Estimates, from a fitted model

# ML-estimated electron affinity [electronvolts]
Se$_{0.75}$C$_{0.25}$ | 3.8
GaP$_{0.7}$Sb$_{0.3}$ | 4.0
Hg$_3$CdC$_6$Se$_6$N$_6$Cl$_2$ | 3.4
Zn1.5Sn0.5N2 | 4.3
KSnCl3 | 2.6
Au$_3$AgCl$_{10}$ | 5.9
Ag$_5$S$_6$Ge$_6$ | 4.0
PdSnSe$_3$ | 4.7
Zn$_{1.23}$Sn$_{0.77}$N$_2$ | 4.2
Ag$_6$CaS$_4$ | 4.0
CdRbI$_3$ | 2.9
tin carbide | 3.8
H$_4$CSBrN$_2$ | 2.5
TlAs$_3$I$_{10}$ | 3.7
GaC$_3$SBr$_5$NO | 3.4
CH6NHgCl3 (Pc) | 3.1